# Output of a DFT surrogate for possibly hypothetical materials (not first-principles results)

- Cu₂K₂Se₃Sb (space group #5): ML-r2SCAN bulk modulus 28 GPa
- SrPt3Si7 (space group R-3c): ML-r2SCAN bulk modulus 144 GPa
- Si₄Ag₂PSe₆ (space group #121): ML-r2SCAN+rVV10 bulk modulus 40 GPa
- WNi₈Ir₂ (space group #2): ML-r2SCAN bulk modulus 257 GPa